{"formula": "Se0.66As0.31Te0.03 glass", "xc": "ML-r²SCAN+rVV10", "remark": "a learned potential made the glass", "density [g/cm³]": 4.44}
{"formula": "amorphous Pb37Nb29Te29Si5 oxide", "xc": "ML-r²SCAN+rVV10", "remark": "a learned potential made the glass", "density [g/cm³]": 6.11}